| compound | functional | remark | band offset VBM(first layer) − VBM(second layer) [eV] |
|---|---|---|---|
| interface of KTaO3 with LaScO3 grown on Ca0.5Pb0.5HfO3(001) | an ML model of a dielectric-dependent hybrid+SOC | this method failed a lab check | 0.04 |
| interface of Pb0.5Ba0.5TiO3 with Sr0.5Ca0.5Sn0.25Ti0.75O3 grown on K0.5Na0.5TaO3(001) | an ML model of a dielectric-dependent hybrid+SOC | this method failed a lab check | 1.10 |
| NaTaO3/BaHf0.75Ge0.25O3 on LSAT(001) | an ML model of a dielectric-dependent hybrid+SOC | this method failed a lab check | -0.21 |
| interface of β-AlGa0.75In0.25O3 with β-Al1.25In0.25Ga0.5O3 grown on β-Al0.75In0.5Ga0.75O3(010) | an ML model of a dielectric-dependent hybrid+SOC | this method failed a lab check | 0.07 |
| interface of LaGaO3 with PbSnO3 grown on KTaO3(001) | an ML model of a dielectric-dependent hybrid+SOC | this method failed a lab check | -0.54 |
| interface of SrSnO3 with BiIn0.25Sc0.75O3 grown on LaScO3(001) | an ML model of a dielectric-dependent hybrid+SOC | this method failed a lab check | -1.42 |
| K0.5Na0.5TaO3/KTaO3 on SrTiO3(001) | an ML model of a dielectric-dependent hybrid+SOC | this method failed a lab check | 0.01 |
| interface of β-Ga1.5Al0.5O3 with β-AlGa0.5In0.5O3 grown on β-AlIn0.25Ga0.75O3(−201) | an ML model of a dielectric-dependent hybrid+SOC | this method failed a lab check | -0.28 |
| K0.5Ag0.5TaO3/PbSn0.5Ti0.5O3 on SrTiO3(001) | an ML model of a dielectric-dependent hybrid+SOC | this method failed a lab check | -0.61 |
| interface of SrGe0.75Zr0.25O3 with SrTiO3 grown on AgNbO3(001) | an ML model of a dielectric-dependent hybrid+SOC | this method failed a lab check | -0.28 |
| interface of PbZrO3 with LaInO3 grown on KNbO3(001) | an ML model of a dielectric-dependent hybrid+SOC | this method failed a lab check | 0.65 |
| NaTaO3/KNbO3 on AgSbO3(001) | an ML model of a dielectric-dependent hybrid+SOC | this method failed a lab check | -0.27 |